Rough figures, taken from calculations and perturbed at random

{"formula": "monoclinic HfO2", "sg": "P21/c", "case": "Ba on Hf's site next to W on Hf's site", "xc": "approximate hybrid DFT (HSE06)", "remark": "some electrons of Ba_Hf–W_Hf(-3) may be the host's own", "binding energy of the complex (Ba_Hf^-2 + W_Hf^-1 ⇌ (Ba_Hf-W_Hf)^-3, > 0 is attractive) [eV]": -0.48}